Source of all values: a machine-learned model estimating the named method's output, not calculations or measurements. Some random noise has been added.

For As at a site normally held by Ge at the germanium(100) face beneath a layer of Sc3Si5 (remark: an idealized interface), the segregation energy per dopant atom expected from ML-r²SCAN is -1.6 eV.
According to ML-r²SCAN, the dopant segregation energy (best interface site relative to the semiconductor interior, negative if the interface is preferred) for substitutional Te at the junction of a-PrYO3 and germanium(100) (remark: an idealized interface; a learned potential made the glass) equals -3.7 eV.
If ML-r²SCAN is used for interstitial Au at the buried interface of a-Ti0.8B0.2O1.63N0.18-covered SiGe(100) (remark: an idealized interface; a learned potential made the glass), the resulting best-site segregation energy is -0.87 eV.
Estimated solute segregation energy (energy with the dopant at its preferred interface site less that with it in the semiconductor) for the vanadium nitride/silicon(110) heterointerface hosting Sn substituting for Si (remark: an idealized interface) (ML-r²SCAN): -0.4 eV.
Turning to the dihafnium silicide (CuAl2 type)/SiGe(100) interface with a substitutional B atom (remark: an idealized interface), the ML-r²SCAN interface segregation energy amounts to about -1.7 eV.
For the interfacial dopant segregation energy of Bi occupying one Si site where diplatinum silicide meets SiGe(100) (remark: an idealized interface), ML-r²SCAN yields 0.03 eV.
Density functional theory with ML-r²SCAN puts the bulk-to-interface segregation energy for the Nb interstitial at the boundary between silicon(111) and a film of PdGa (remark: an idealized interface) at -1.88 eV.
The ML-r²SCAN bulk-to-interface segregation energy for one Ti atom in an interstitial position where tungsten disilicide meets germanium(110) (remark: an idealized interface) is -2.9 eV.
